C4GeNTi4 in No. 194 by ML-DFT-r2SCAN -> room-temperature resistivity 43.8 μΩ-cm
Cu4Ge2N2Nd3 in No. 71 by ML-DFT-PBEsol -> room-temperature resistivity 36.2 μΩ-cm
FeNiTa4 in No. 124 by ML-DFT-r2SCAN -> room-temperature resistivity 88 μΩ-cm
Sn3V2 in No. 164 by ML-DFT-PBEsol -> room-temperature resistivity 89 μΩ-cm
Ag5La in No. 191 by ML-DFT-r2SCAN -> room-temperature resistivity 26.4 μΩ-cm
Ni3Pd6S10 in No. 8 by ML-DFT-r2SCAN -> room-temperature resistivity 69 μΩ-cm
Ga2V in No. 139 by ML-PBEsol+SOC -> room-temperature resistivity 26.8 μΩ-cm
Bi2ClFe17Zr2 in No. 194 by ML-PBEsol+SOC -> room-temperature resistivity 66 μΩ-cm